# Values estimated by a neural network for known or invented materials

With ML-r²SCAN+rVV10, we obtain for Ti(0001) on MoSi2(101) (molybdenum disilicide structure) (remark: this method failed a lab check) an interface separation energy of 4.67 J/m^2.

Calculations on the Ni(111)/LaGaO₃(120) interface with ML-r²SCAN+rVV10 (remark: this method failed a lab check) yield an interface separation energy of 1.51 J/m^2.